# Learned estimates of DFT results for known or invented materials

Re(0001) on SrF2(111) (fluorite structure)
functional: ML-r2SCAN+rVV10 with HSE06 band edges
electron Schottky barrier: 3.38 eV